Machine-learning estimates, not calculations

formula  theory  remark  work of separation [J/m2]
P63/mmc Nb2GaC(0001) on Pa-3 RuTe2(100)  estimated r2SCAN+rVV10  this method failed a lab check: work of separation  2.83
trigonal SnSe₂(0001)/cubic ZnS(110) junction  estimated r2SCAN+rVV10  -  0.21
zircon-type HfSiO₄(100)/cubic BeS(111)A junction  estimated r2SCAN+rVV10  -  1.21
B1 HoAs(100)/tetragonal TbPO₄(110) junction  estimated r2SCAN+rVV10  this method failed a lab check: work of separation  0.88
I4/mcm BaTe2(100) on Fd-3m C(111)  estimated r2SCAN+rVV10  -  1.73
trigonal Sc₂C(0001)/hexagonal ZnO(0001)B junction  estimated r2SCAN+rVV10  this method failed a lab check: work of separation  4.53
RuAl(110) on Ni2Si(210) (Co2Si structure)  estimated r2SCAN+rVV10  this method has passed no lab check, and failed one on pairs that react  4.13
CsCl-type YAg(100)/orthorhombic Y₃TaO₇(100) junction  estimated r2SCAN+rVV10  this method failed a lab check: work of separation  2.15
Fm-3m HfN(100) on P6/mmm HfB2(0001)  estimated r2SCAN+rVV10  -  3.68
hexagonal MnSb(101̄0)/trigonal Ta₂C(101̄0) junction  estimated r2SCAN+rVV10  -  3.19
hexagonal TaSi₂(101̄0)/hexagonal Tc(101̄1) junction  estimated r2SCAN+rVV10  -  4.93
Pnma LaGaO3(001) on Pnma NdScO3(100)  estimated r2SCAN+rVV10  -  3.02